Properties predicted by machine learning:

We ran ML-r²SCAN on V2C deposited on diamond (001) and found that its interface energy E_int is 4.3 J/m^2.
When Nb3Pb deposited on Ge (111) is calculated with ML-r²SCAN, the interface energy E_int is 0.3 J/m^2.
We ran ML-r²SCAN on CoAl deposited on H-terminated diamond (110) and found that its interface energy E_int is 1.2 J/m^2.
When YSn3 deposited on 4H-SiC (0001) is calculated with ML-r²SCAN, the interface energy E_int is 1.2 J/m^2.
When Pd3Sn deposited on In2AsP (001) is calculated with ML-r²SCAN, the interface energy E_int is 0.5 J/m^2.
We ran ML-r²SCAN on Co2Si deposited on AlN (0001) and found that its interface energy E_int is 2.6 J/m^2.
We ran ML-r²SCAN on Lu3Si5 deposited on AlN (10-10) and found that its interface energy E_int is 1.3 J/m^2.
We ran ML-r²SCAN on Nb3Au on Ga2AsSb(001) and found that its interface energy E_int is 0.6 J/m^2.